Rough figures, taken from calculations and perturbed at random.

The approximate HSE06 functional places the binding energy of the complex (energy released on pairing) for Fermi energy at the conduction band edge for Ge on Y's site next to Ge on Y's site in cubic Y2O3 (Ia-3) (remark: some electrons of Ge_Y–Ge_Y(-4) may be the host's own; the host may rearrange around Ge_Y–Ge_Y(-4); some electrons of Ge_Y(-3) may be the host's own) at about -0.61 eV.
For a nearest-neighbor H(i)–Mg(Al) pair in corundum (aluminum oxide), the metastable (+1/0) thermodynamic transition level below the conduction band edge at the approximate HSE06 level of theory is 7.94 eV.
For the binding energy of the complex (energy released on pairing) for neutral defects for a nearest-neighbor Ti(In)–N(O) pair in bixbyite indium(III) oxide, the approximate HSE06 value is about 0.90 eV.
For a nearest-neighbor Si(As)–Be(B) pair in cubic boron arsenide (F-43m), the approximate HSE06 (-1/-2) thermodynamic transition level below the conduction band edge is 0.9 eV.
For a system consisting of Zr on Hf's site next to a vacancy of O in HfO2 (Pca21), the approximate PBE0 (+1/0) thermodynamic transition level above the valence band edge is about 4.47 eV.
Density functional theory with approximate HSE06 puts the E_mig within the (0 0 1) plane for vacancy-assisted diffusion of substitutional Fe on Ga sites in wurtzite gallium nitride (-3 charge state, unpaired electrons: 5) at 2.04 eV.
The approximate r2SCAN+rVV10 with HSE06 band edges value of the conduction-band edge of the top layer above that of the bottom layer for Mo0.75W0.25S2 on MoS2 is -0.03 eV.
Applied to Cu on Ga's site next to N on As's site in zinc-blende GaAs (F-43m), approximate HSE06 gives the (0/-1) thermodynamic transition level above the valence band edge as about -0.8 eV.
What does approximate HSE06 give for the binding energy of the complex (energy released on pairing) for C(O)^{-2} + Hf(Al)^{+1} -> (C(O)-Hf(Al))^{-1} of a nearest-neighbor Hf(Al)–C(O) pair in corundum (aluminum oxide)? 2.21 eV.
For the a-Ti0.8Y0.2O1.9/InGaP2 heterojunction (remark: a learned potential made the glass; this method failed its lab check), the valence-band offset ΔE_v (barrier for holes) expected from approximate r2SCAN with hybrid band edges is 2.33 eV.
